Estimates from a network trained on simulations (not first-principles results):

At the ML-r2SCAN+rVV10 level, Ru(10-10)/1L antimonene shows an unrelaxed W_sep of 3.6 J/m².
According to ML-DFT-r2SCAN, the hexagonal Ta2Ba5O9Cl2 (10-13) surface in P6_3/mmc, #194 has a surface energy γ of 0.7 J/m².
According to ML-DFT-r2SCAN, Ag and Na on each other's sites in AgNaCr4Te8 in F-43m (charge: 0) has a defect formation energy E_form of a closely spaced antisite pair of 0.0 eV.
At the ML-DFT-r2SCAN level, hexagonal In3GdS6 in P6_3, #173 shows a hole effective mass mp* of 1.8 m_0.
According to ML-DFT-r2SCAN, amorphous SiO2/HfO2 with a mixed-oxide dipole layer (75% Ag, 25% Al) (remark: a learned potential made the glass; this method failed a lab check; the HfO2 is largely crystalline) has a threshold voltage shift of -0.80 V.
According to ML-DFT-r2SCAN, the (100) surface of Bi8PRhAu2 in C2/c has a workfunction of 4.2 eV.
At the ML-RPBE level, the hexagonal Au3Sn3Ag2Zr8Tm3 (10-11) surface in P6_3/mmc, #194 shows a RPBE-calculated nitrogen adsorption energy ΔE_N* of -2.6 eV.
At the ML-r2SCAN+rVV10 level, a C(111) [Fd-3m]/PbF2(110) [Fm-3m] stack, coincidence cell 4 (remark: this method failed a lab check) shows an ideal work of separation (W_sep) of 1.0 J/m².
According to ML-r2SCAN+rVV10, melt-quenched amorphous 83SiO2–14B2O3–2.9Al2O3 (mol%) (remark: a learned potential made the glass) has a formation energy E_f of -2.9 eV atom⁻¹.
According to an ML model of the study of adsorption in HSE06 (starting from r2SCAN's structures), the monoclinic Nb2ZnSbTe3 (010) surface in Pm, #6 has a HSE06 ΔE_ads(Cl) of -1.4 eV.
According to ML-DFT-r2SCAN, Y8ZrO14 in Pmc21 has a static εr of 19.
According to ML-r2SCAN+rVV10 with HSE06 band edges, monolayer GaSe on W(100) (remark: this method failed a lab check) has an n-type Schottky barrier of 1.7 eV.
At the ML model of a dielectric-dependent hybrid + SOC level, SrSn0.75Ge0.25O3/BaTiO3 on KTaO3(001) (remark: this method failed a lab check) shows a conduction band lineup (BaTiO3 measured from SrSn0.75Ge0.25O3) of -0.1 eV.
At the ML-r2SCAN with HSE06's shift level, amorphous Hf86Ba14 oxide (remark: a learned potential made the glass; this method failed a lab check) shows an estimated optical gap E_opt from Tauc extrapolation of 5.5 eV.
At the ML-DD-RSH-CAM with spin-orbit coupling level, rhombohedral Sc7NiBr12 in R-3, #148 shows an estimated band gap Eg of 1.1 eV.
According to ML-r2SCAN with HSE06 band edges, Ta2Ni on AlN(10-10) (remark: this method failed a lab check) has an n-type Schottky barrier of 2.6 eV.